Machine-learning estimates, not calculations

We ran estimated DFT-HSE06 on a zirconium–bromine defect pair (Zr_Hf–Br_O) in baddeleyite-type HfO₂ and found that its pair binding energy ((Br_O–Zr_Hf)• formed from Br_O• + Zr_Hf×, isolated defects minus complex) is 0.06 eV.
When a nitrogen–chromium defect pair (Nᵢ–Crᵢ) in wurtzite AlN (P6₃mc) is calculated with estimated DFT-HSE06, the pair binding energy ((Crᵢ–Nᵢ)′′ formed from Crᵢ′ + Nᵢ′, isolated defects minus complex) is 2.08 eV.
When a vacancy–chlorine defect pair (V_Si–Cl_C) in 3C-SiC is calculated with ML-DFT-HSE06, the pair binding energy ((Cl_C–V_Si)• formed from Cl_C•• + V_Si′, isolated defects minus complex) is 4.91 eV.
When an yttrium–sodium defect pair (Y_Al–Na_Al) in alpha-Al₂O₃ is calculated with ML-estimated DFT-HSE06, the pair binding energy ((Na_Al–Y_Al)× formed from Na_Al× + Y_Al×, isolated defects minus complex) is 0.53 eV.